Estimates for ideal, clean interfaces

Formula; Functional; Interface separation energy [J/m2]
hexagonal La (0001) on a BaPd (010) substrate; ML-estimated r2SCAN+rVV10; 1.07
BaF₂ (111) on a MgPSe₃ (0001) substrate; ML-estimated r2SCAN+rVV10; 0.24